Estimated by a model fitted to DFT

- 4H-SiC, Co–Bi complex (Coᵢ–Bi(C)): ML-predicted HSE06 (remark: shallow levels aren't counted) acceptor ionization energy (0/-) 2.93 eV
- baddeleyite-type HfO₂, P–Ca complex (P(O)–Ca(Hf)): ML-predicted HSE06 (remark: shallow levels aren't counted) (3+/+) level relative to the valence band maximum 2.4 eV
- wurtzite GaN in P63mc, Ca on Ga's site next to Ti on Ga's site: ML-predicted HSE06 (remark: shallow levels aren't counted) (+/0) level relative to the valence band maximum 0.13 eV
- fluorite CaF₂, vacancy–Ga complex (V(F)–Ga(Ca)): ML-HSE06 (remark: shallow levels aren't counted) acceptor ionization energy (0/-) 8.12 eV
- alpha-quartz SiO₂ in P3₂21, O–Fe complex (O(Si)–Fe(Si)): surrogate HSE06 (remark: shallow levels aren't counted) (2-/3-) level relative to the valence band maximum 6.26 eV
- bixbyite In₂O₃ in Ia3̄, Y–Mn complex (Y(In)–Mn(In)): estimated HSE06 (remark: shallow levels aren't counted) (+/0) level relative to the valence band maximum 1.48 eV
- InGaZnO₄ in P2/m, S–As complex (S(O)–As(Zn)), chemically ordered alloy: ML-HSE06 (remark: shallow levels aren't counted) (3+/2+) level relative to the valence band maximum 1.73 eV
- ZrSiO4 in I41/amd, Ti on Zr's site next to interstitial Ni: ML-estimated HSE06 (remark: shallow levels aren't counted) (-/2-) level relative to the valence band maximum 5.84 eV